Surrogate-model predictions

AlInN2(010) [Pmc2_1] [wurtzite (10-10)] with a PrHg(110) [Pm-3m] overlayer; ML-predicted r2SCAN+rVV10 (remark: this method failed a lab check: work of separation); ideal work of separation 2.51 J m-2